According to ML-r²SCAN+U, the copper aluminum niobium oxide Cu$_2$AlNbO$_4$ (space group P-3m1) has an electron effective mass of 0.88 m_0.
At the ML-r²SCAN+rVV10 level, a-Si$_{0.73}$Al$_{0.27}$O$_{0.354}$N$_{1.007}$ (remark: a learned potential made the glass) shows a tensile modulus of 214 GPa.